| Crystal | Space group | Functional | Longitudinal sound speed [km/s] |
|---|---|---|---|
| monoclinic FrHPO3 | P21/c | ML-r2SCAN | 2.74 |
| Fe4AlSi3 | P4/mmm | ML-r2SCAN | 8.56 |
| orthorhombic Ba2GeO3 | Pnma | ML-r2SCAN | 4.16 |
| monoclinic Ce3In8Ni6Ir9 | C2/m | ML-r2SCAN | 4.26 |